We take the ML-estimated band-gap energy of Sr3Si3GeSe2O15 to be 5.05 electron volts.
Summary
GaAs0.6Sb0.4
ML-estimated effective electron mass: 0.0471 m₀